Output of a DFT surrogate (not simulated directly).

With ML-DD-RSH-CAM with spin-orbit coupling, we obtain for tetragonal V2PbCaO8 (space group I-4m2) an estimated band gap of 3.79 eV. With ML-DFT-r2SCAN, we obtain for tetragonal Pt8Sc (space group I4/mmm) a formation energy from the elements of -0.53 eV per atom. With ML-r2SCAN+rVV10, we obtain for monoclinic Ga5AgTe8 (space group C2) a mean κ_lat at 300 K with no phonon–isotope scattering (r2SCAN phonon BTE) of 2.75 W m⁻¹ K⁻¹. Calculations on S39Se22Si22Te17 glass with ML-r2SCAN+D3 (remark: a learned potential made the glass) yield an energy of formation (E_form) of -0.36 eV per atom. With ML-DFT-r2SCAN, we obtain for rhombohedral Mn9Ta2Hf (space group R-3m) a formation energy from the elements of -0.01 eV per atom. With ML-r2SCAN+rVV10 with HSE06 band edges, we obtain for an AuIn2(111) contact to 1L-WSSe (S side down) (remark: this method failed a lab check) an n-type barrier height of 0.42 eV. With ML-r2SCAN+rVV10, we obtain for monoclinic Cd2Te4I (space group C2) a formation energy from the elements of -0.30 eV per atom. Calculations on La2O3-doped MgO glass (24.2 mol% La2O3) with ML-DFT-HSE06 (remark: a learned potential made the glass) yield an estimated band gap E_g including band-tail states of 4.61 eV. With ML-DFT-HSE06, we obtain for CuMnIn4Te8 (space group R3m) an estimated band gap of 0.00 eV. With ML-DFT-r2SCAN, we obtain for the (1 0 1) face of monoclinic GaAlTiZr6 (space group Pm) a work function of 3.64 eV. Calculations on cubic Ca3NCl3 (space group Pm-3m) with ML-r2SCAN+rVV10 yield a shear modulus of elasticity of 38.8 GPa. Calculations on amorphous Ti60Zr27Al13 oxide with ML-r2SCAN with HSE06's shift (remark: a learned potential made the glass; this method failed a lab check) yield an estimated Tauc gap of 4.16 eV. Calculations on the GaAs–MgS0.1875Se0.8125 heterointerface on a (001) GaSb substrate with ML-HSE06 with spin–orbit coupling (remark: this method failed a lab check) yield a CBM of MgS0.1875Se0.8125 relative to GaAs of 1.03 eV. With ML-DFT-r2SCAN, we obtain for YAuIr2Ge2 (space group P-3m1) a shear modulus of elasticity of 48.5 GPa. With ML-DFT-r2SCAN, we obtain for Al0.9P0.1O1.6 glass (remark: a learned potential made the glass) a DC dielectric constant of 7.7. With ML-r2SCAN+D3, we obtain for As27Ga10Ge18Se39Te6 glass (remark: a learned potential made the glass) an estimated band gap excluding tail states of 1.46 eV. With ML-PBEsol with spin–orbit coupling, we obtain for monoclinic CaMn3Te2Pd20S6 (space group C2/c) a resistivity ρ at 300 K of 107 μΩ·cm. Calculations on a 1T-TaS2 contact to 1L-PtS2 with ML-r2SCAN+rVV10 yield an unrelaxed W_sep of 0.28 J/m2. Calculations on hexagonal Rb2Ge4O9 (space group P6_3/m) with ML-DD-r2SCANH with spin-orbit coupling yield an estimated band gap of 6.85 eV. With ML-r2SCAN+rVV10, we obtain for Si0.78B0.15Mg0.07O1.855 glass (remark: a learned potential made the glass) a density ρ of 2.20 g/cm3. Calculations on monoclinic AuNiF5 (space group C2/c) with ML-DFT-HSE06 yield an electronic dielectric constant of 2.72. Calculations on SiO2-MgO-TiO2 glass (35 mol% MgO and 16 mol% TiO2, balance SiO2) with ML-r2SCAN+rVV10 (remark: a learned potential made the glass) yield a formation energy relative to the pure elements of -3.02 eV per atom. With an ML model of the study of adsorption in HSE06 (starting from r2SCAN's structures), we obtain for the (0001) surface of ZnAs2 (space group P-3m1) a hybrid-DFT (HSE06) adsorption energy for *O of 1.24 eV. Calculations on the (0 1 0) face of monoclinic Ta2ScGe3 (space group C2/m) with an ML model of the study of adsorption in HSE06+D4 (starting from r2SCAN's structures) yield a HSE06-D4 adsorption energy of CO of -2.07 eV.